Rough figures, taken from calculations and perturbed at random.

Note that the approximate r²SCAN with HSE06 band edges p-type Schottky barrier for a Pt₃Si contact to In₂AsP(001) (remark: this method failed its lab check) is 0.7 eV.
Q: What is the approximate r²SCAN with HSE06 band edges p-type Schottky barrier for crystalline Mo3TaN4 on amorphous Al2O3 (remark: a learned potential made the glass; doubtful)? A: 4.64 eV.
Modelling P-3m1 PtSe2(0001) on F-43m GaAs(110) (remark: this method failed a lab check: a barrier's change between two metals on one substrate) with approximate r²SCAN+rVV10 with HSE06 band edges, one finds that the p-type Schottky barrier is 0.81 eV.
The value we adopt for the approximate r²SCAN+rVV10 with HSE06 band edges p-type Schottky barrier of rhombohedral GeSb₂Te₄(0001) covered by orthorhombic Cu₃Sn(021) (remark: this method failed a lab check: a barrier's change between two metals on one substrate) is about 0.4 eV.
Applied to a TiB₂ contact to AlSb(001) (remark: this method failed a lab check: a barrier's change between two contacts on one III–V crystal; this method failed a lab check: a barrier's change between two nitrides or other such compounds on Si or Ge), approximate r²SCAN with HSE06 band edges gives the p-type Schottky barrier as 0.7 eV.
Modelling an Y₃Si₅ contact to Si(111), with Hf segregated at the interface (remark: this method failed its lab check) with approximate r²SCAN with HSE06 band edges, one finds that the p-type Schottky barrier is about 0.7 eV.
The ΔEv (barrier for holes) obtained with approximate r²SCAN with hybrid band edges for a Si₀.₈B₀.₂O₁.₉ gate dielectric on GaN (remark: a learned potential made the glass) is about 2.4 eV.
Here the p-type Schottky barrier for tetragonal Sr₃Ti₂O₇(001) covered by tetragonal ZrSiS(001) (remark: this method failed a lab check: a barrier's change between two metals on one substrate) is given by approximate r²SCAN+rVV10 with HSE06 band edges as about 0.81 eV.
For the p-type Schottky barrier for cubic SiGe(110) covered by rhombohedral Sb(0001) (remark: this method failed a lab check: a barrier's change between two metals on one substrate), the approximate r²SCAN+rVV10 with HSE06 band edges value is -0.15 eV.
The short answer is that the approximate r²SCAN with HSE06 band edges p-type Schottky barrier for a Hf₂Cu contact to H-terminated diamond(111) (remark: this method failed its lab check) is about 1.13 eV.
